# Machine-learning estimates (not calculations)

compound; symmetry; method; zero point energy [meV/atom]
Cs2SnSe4; C2/m; ML-r2SCAN+rVV10; 19